Estimates for ideal, clean interfaces

Q: What does ML-predicted r2SCAN+rVV10 give for the ZrB₁₂(110) (Fm-3m)/Au(110) (Fm-3m) interface?
A: The work of separation is 3.15 J/m².

Task: estimate the ML-predicted r2SCAN+rVV10 result for the Nb₅Si₃(101) (I4/mcm)/Li(110) (Im-3m) interface.
Answer: work of separation 1.98 J/m²

Q: What does ML-predicted r2SCAN+rVV10 give for the Nb₄N₅(100) (I4/m)/Os(10-11) (P6₃/mmc) interface?
A: The work of separation is 3.31 J/m².

Q: What does ML-predicted r2SCAN+rVV10 give for Fm-3m Pt(111) on Pnma Rb2ZnCl4(011) (remark: this method failed a lab check: work of separation)?
A: The work of separation is 0.52 J/m².